Predictions of a model fitted to DFT for possibly hypothetical materials (not calculations)

Within ML-r²SCAN, V5CSi2 [P4/mbm] is found to have a cohesive energy of 5.7 eV/atom.

Within ML-r²SCAN, Y2Pd4Ga5 [Fmmm, orthorhombic] is found to have a cohesive energy of 4.3 eV/atom.

La2Cu5Al5 [Pmmm, orthorhombic] was studied in ML-r²SCAN, where its cohesive energy equals 4.2 eV/atom.

Within ML-r²SCAN, La12Mn5Si4Au9 [Pmc2_1, orthorhombic] is found to have a cohesive energy of 4.5 eV/atom.

Within ML-r2SCAN+rVV10, Ge6H11Cl5OZr [P-1] is found to have a cohesive energy of 3.3 eV/atom.

Sr2Pt4Zn3 [Cmce] was studied in ML-r²SCAN, where its cohesive energy equals 4.1 eV/atom.

Within ML-r²SCAN, Cs2KIrF6 [Fm-3m, cubic] is found to have a cohesive energy of 4.0 eV/atom.

Within ML-r2SCAN+rVV10, Tl3I2Br [C2/c, monoclinic] is found to have a cohesive energy of 2.7 eV/atom.

Within ML-r2SCAN+rVV10, C13H14BrAsO4 [C2, monoclinic] is found to have a cohesive energy of 4.8 eV/atom.

Ba4IrAg [C2/c, monoclinic] was studied in ML-r2SCAN+rVV10, where its cohesive energy equals 3.4 eV/atom.

Within ML-r²SCAN, Ag5(AsO4)F2 [Amm2, orthorhombic] is found to have a cohesive energy of 3.4 eV/atom.

Within ML-r²SCAN, Ca2Pt4Zn3Ga [P-4m2, tetragonal] is found to have a cohesive energy of 4.2 eV/atom.

MnCoNi2 [P4/mmm, tetragonal] was studied in ML-r²SCAN, where its cohesive energy equals 4.4 eV/atom.

Within ML-r²SCAN, YMnInS3 [Pnma] is found to have a cohesive energy of 4.5 eV/atom.

C4H8AgFN8 [P-1, triclinic] was studied in ML-r2SCAN+rVV10, where its cohesive energy equals 4.3 eV/atom.

Within ML-r²SCAN, SrLuHO2 [Imma] is found to have a cohesive energy of 5.5 eV/atom.

La8As3GaSe4 [R-3m] was studied in ML-r2SCAN+rVV10, where its cohesive energy equals 5.5 eV/atom.

Within ML-r²SCAN, Cu4AuIn12 [Im-3m] is found to have a cohesive energy of 2.9 eV/atom.

Within ML-r²SCAN, Ba3Ni5TaO14 [Cmc2_1, orthorhombic] is found to have a cohesive energy of 5.3 eV/atom.

Within ML-r²SCAN, Ag3InGeO5 [P21/m] is found to have a cohesive energy of 4.0 eV/atom.

Pd3IrZn4 [Pmmm, orthorhombic] was studied in ML-r²SCAN, where its cohesive energy equals 3.7 eV/atom.

Cs2TlLuCl6 [P2_1/c, monoclinic] was studied in ML-r2SCAN+rVV10, where its cohesive energy equals 3.9 eV/atom.

Ba6Ga16Ag2Sn3Au3 [P6/m, hexagonal] was studied in ML-r²SCAN, where its cohesive energy equals 3.2 eV/atom.

Within ML-r²SCAN, Cr3Rh7 [C2/m, monoclinic] is found to have a cohesive energy of 5.0 eV/atom.

Sc3MoN5 [P2_1/c, monoclinic] was studied in ML-r²SCAN, where its cohesive energy equals 6.1 eV/atom.

Within ML-r²SCAN, Ni6AlSe2 [Cmmm] is found to have a cohesive energy of 4.3 eV/atom.

Within ML-r²SCAN, YGaTiO5 [C2/m, monoclinic] is found to have a cohesive energy of 6.4 eV/atom.

Within ML-r2SCAN+rVV10, U3TaSb [Pm-3m, cubic] is found to have a cohesive energy of 6.0 eV/atom.

Within ML-r²SCAN, Os7TiSn4 [P4mm] is found to have a cohesive energy of 6.0 eV/atom.

Within ML-r²SCAN, Au4InGe [C2/c, monoclinic] is found to have a cohesive energy of 3.3 eV/atom.

Rh6GaSn [R-3, rhombohedral] was studied in ML-r²SCAN, where its cohesive energy equals 5.1 eV/atom.

Within ML-r²SCAN, Hg2VO3 [P-1, triclinic] is found to have a cohesive energy of 3.9 eV/atom.